Estimated by a model fitted to DFT

At the surrogate HSE level, the K-Lu pair (K_Sn–Lu_Sn) in alpha-tin monoxide (space group P4/nmm, no. 129) shows an E_bind (positive if bound) for p-type limit, E_F = E_v of 0.28 eV.

At the ML-estimated HSE level, the Fe-Be pair (Fe_Ga–Be_i) in monoclinic gallium oxide shows an E_bind (positive if bound) for E_F = E_v + E_g/2 of 0.01 eV.